Machine-learning estimates, not calculations

According to ML-HSE, a Re-on-Hf substitution paired with a La-on-Hf substitution in monoclinic hafnium oxide (remark: shallow levels aren't counted) has a (0/-1) acceptor level above the valence band of 3.92 eV.